Estimated by a model fitted to DFT

cubic lanthanum monoselenide (100) deposited on hexagonal titanium silicon carbide (10-12) by ML-predicted r²SCAN+rVV10 -> work of separation W_sep 1.6 J/m^2
beryllium(0001) on titanium disilicide (111) (C54 structure) by ML-predicted r²SCAN+rVV10 (remark: this method has passed no lab check, and failed one on pairs that react) -> work of separation W_sep 1.9 J/m^2
tetragonal iron platinum (001) deposited on cubic ErMg(100) by ML-predicted r²SCAN+rVV10 -> work of separation W_sep 3.8 J/m^2
Fm-3m ScB12(111) on Fm-3m Mg2Ge(111) by ML-predicted r²SCAN+rVV10 (remark: this method failed a lab check: work of separation) -> work of separation W_sep 1.8 J/m^2
cubic ErMg(100) deposited on hexagonal Ta5N6(10-10) by ML-predicted r²SCAN+rVV10 -> work of separation W_sep 4.7 J/m^2
cerium(111) on calcium molybdate (112) (scheelite structure) by ML-predicted r²SCAN+rVV10 (remark: this method failed a lab check: a work of adhesion's change between two substrates) -> work of separation W_sep 2.1 J/m^2
orthorhombic Ti3B4(001) deposited on trigonal tantalum hemicarbide (01-11) by ML-predicted r²SCAN+rVV10 -> work of separation W_sep 4 J/m^2
monoclinic gadolinium tantalate (11-1) deposited on tetragonal Na2HgO2(001) by ML-predicted r²SCAN+rVV10 -> work of separation W_sep 0.6 J/m^2
Fm-3m Cu(100) on R-3m Y2C(10-14) by ML-predicted r²SCAN+rVV10 -> work of separation W_sep 2.3 J/m^2
Ce(111) on NaF(110) (rock salt structure) by ML-predicted r²SCAN+rVV10 (remark: this method failed a lab check: a work of adhesion's change between two substrates) -> work of separation W_sep 0.9 J/m^2
cubic thorium monotelluride (110) deposited on cubic Ti3AlC(100) by ML-predicted r²SCAN+rVV10 -> work of separation W_sep 2.1 J/m^2
hexagonal tungsten carbide (10-11) deposited on tetragonal cobalt(II) fluoride (100) by ML-predicted r²SCAN+rVV10 (remark: this method failed a lab check: work of separation) -> work of separation W_sep 2 J/m^2